Learned estimates of DFT results for materials that may not exist

| formula | space group | theory | remark | result |
|---|---|---|---|---|
| BaAcBS4 (110) surface | P21/m | ML-r2SCAN+rVV10 | - | surface energy σ 0.53 J/m² |
| Cd0.8125Zn0.1875Se/Mg0.0625Zn0.9375Se interface, (001) orientation, at the in-plane lattice constant of InP | - | ML-HSE06+SOC | this method failed a lab check | valence band step from Zn0.9375Mg0.0625Se to Zn0.1875Cd0.8125Se -0.02 eV |
| amorphous SiO2/HfO2 with an oxide layer of 75% C and 25% La | - | ML-r2SCAN meta-GGA | a learned potential made the glass; this method failed a lab check; the HfO2 is largely crystalline | gate threshold voltage shift -0.660 V |
| La3Al5SbO14 | C2 | ML-r2SCAN meta-GGA | - | electron effective mass 4.9 m_0 |